Machine-learning estimates, not calculations

| formula | space group | case | functional | remark | result |
|---|---|---|---|---|---|
| wurtzite BeO | - | Hf on the Be sublattice next to the Li_Be substitutional defect | ML-HSE06 | shallow levels aren't counted | transition level below conduction band (+1/0) 2.48 eV |
| 2H-WSe2 | - | nearest-neighbor pair of Na substituting for W and Li at a W site | ML-estimated HSE06 | shallow levels aren't counted | depth of the -1/-2 level below the CBM 0.74 eV |
| diamond-cubic Ge | Fd-3m | vanadium interstitial defect neighboring a P substitutional | ML-estimated DFT-HSE06 | shallow levels aren't counted | transition level below conduction band (+2/+1) 0.49 eV |
| beta-Ga2O3 | C2/m | Ge-on-Ga substitution as a nearest neighbour of an interstitial Cl atom | ML-HSE06 | shallow levels aren't counted | +1/0 transition level relative to the CBM (downward) 1.12 eV |
| C | Fd-3m | Ge substituting for C beside Ga in place of one C atom | ML-estimated HSE06 | shallow levels aren't counted | transition level below conduction band (0/-1) 2.49 eV |
| beta-Si3N4 | P63/m | first-neighbour pair formed by substitutional Mg on the Si site and the Li-on-Si substitution | ML-predicted HSE06 | shallow levels aren't counted | transition level below conduction band (-1/-2) 4.15 eV |
| HfZrO4 | Pc | lanthanum at a zirconium site paired with a vacancy on the hafnium site, an ordered alloy | estimated HSE06 | shallow levels aren't counted | distance of the -2/-3 level below the conduction band 3.62 eV |
| tetragonal SrTiO3 | I4/mcm | nearest-neighbor pair of an Y atom occupying a Ti site and an Ag atom occupying a Ti site | ML-estimated HSE06 | shallow levels aren't counted | E_C − ε(0/-1) 2.9 eV |